At the ML-r2SCAN+rVV10 with HSE06 band edges level, F-43m AlSb(100) on I-4 ZnGa2Se4(100) shows a valence offset (film less substrate) of 0.8 eV.

According to ML-r2SCAN+rVV10 with HSE06 band edges, I-42d CdSiAs2(110) on I4/mmm SrO2(001) has a valence offset (film less substrate) of 1.3 eV.

According to ML-r2SCAN+rVV10 with HSE06 band edges, the tetragonal CdAs2 (110)/monoclinic Sc2Si2O7 (010) heterojunction has a valence offset (film less substrate) of 3.4 eV.

At the ML-r2SCAN+rVV10 with HSE06 band edges level, P42/nmc ZrO2(001) on Fm-3m K2Pt(111) shows a valence offset (film less substrate) of -4.4 eV.

According to ML-r2SCAN+rVV10 with HSE06 band edges, the cubic RbBr (110)/defect chalcopyrite ZnIn2Se4 (100) heterojunction has a valence offset (film less substrate) of -0.4 eV.

According to ML-r2SCAN+rVV10 with HSE06 band edges, the rock-salt LiF (100)/rhombohedral NaTmS2 (10-14) heterojunction (remark: 4f levels left out) has a valence offset (film less substrate) of -4.9 eV.

According to ML-r2SCAN+rVV10 with HSE06 band edges, the orthorhombic PtF4 (110)/monoclinic MgGeO3 (110) heterojunction has a valence offset (film less substrate) of -0.1 eV.

At the ML-r2SCAN+rVV10 with HSE06 band edges level, the 4H SiC (0001)A/cubic BaSnO3 (100) heterojunction shows a valence offset (film less substrate) of 1.9 eV.

According to ML-r2SCAN+rVV10 with HSE06 band edges, P-3m1 CaCd2P2(0001) on P42/nmc ZrO2(001) has a valence offset (film less substrate) of 4.4 eV.

According to ML-r2SCAN+rVV10 with HSE06 band edges, the orthorhombic AlInN2 (110) [wurtzite (10-10)]/tetragonal NiF2 (100) heterojunction has a valence offset (film less substrate) of 1.7 eV.

At the ML-r2SCAN+rVV10 with HSE06 band edges level, Pm-3m CsBr(110) on R-3m Sb2Te2Se(0001) shows a valence offset (film less substrate) of -1.6 eV.

At the ML-r2SCAN+rVV10 with HSE06 band edges level, the rhombohedral BaGeF6 (01-12)/rhombohedral GeTe (11-20) heterojunction shows a valence offset (film less substrate) of -5.9 eV.

According to ML-r2SCAN+rVV10 with HSE06 band edges, the orthorhombic InGaN2 (100) [wurtzite (11-20)]/cubic Sc2O3 (110) heterojunction has a valence offset (film less substrate) of 1.8 eV.

According to ML-r2SCAN+rVV10 with HSE06 band edges, the cubic BaF2 (110)/tetragonal AgInSe2 (101) heterojunction has a valence offset (film less substrate) of -3.8 eV.

According to ML-r2SCAN+rVV10 with HSE06 band edges, the rhombohedral MgB9N (10-11)/rhombohedral GeSb2Te4 (0001) heterojunction has a valence offset (film less substrate) of -0.6 eV.

According to ML-r2SCAN+rVV10 with HSE06 band edges, the tetragonal SnO (001)/tetragonal BaWO4 (001) heterojunction has a valence offset (film less substrate) of 3.8 eV.

At the ML-r2SCAN+rVV10 with HSE06 band edges level, the trigonal La2O3 (0001)/monoclinic HfZrO4 (10-2) [ferroelectric hafnia (210)] heterojunction shows a valence offset (film less substrate) of 0.3 eV.

At the ML-r2SCAN+rVV10 with HSE06 band edges level, I4/mmm Ca4Sb2O(001) on Fm-3m BaO(100) shows a valence offset (film less substrate) of 2.6 eV.

According to ML-r2SCAN+rVV10 with HSE06 band edges, the tetragonal ScVO4 (100)/cubic GaP (111)B heterojunction has a valence offset (film less substrate) of -3.5 eV.

According to ML-r2SCAN+rVV10 with HSE06 band edges, the tetragonal RuIn3 (101)/monoclinic Cu2GeS3 (010) heterojunction has a valence offset (film less substrate) of 0.4 eV.

According to ML-r2SCAN+rVV10 with HSE06 band edges, the γ-Li3PO4 (100)/hexagonal CdSe (10-10) heterojunction has a valence offset (film less substrate) of -2.3 eV.

At the ML-r2SCAN+rVV10 with HSE06 band edges level, the tetragonal LaOF (001)/monoclinic As2Te3 (001) heterojunction shows a valence offset (film less substrate) of -2.0 eV.

According to ML-r2SCAN+rVV10 with HSE06 band edges, the hexagonal Na3P (0001)/rhombohedral Ba2NF (0001) heterojunction has a valence offset (film less substrate) of 0.0 eV.

At the ML-r2SCAN+rVV10 with HSE06 band edges level, the tetragonal SnO2 (110)/trigonal GaPO4 (10-10) heterojunction shows a valence offset (film less substrate) of 1.9 eV.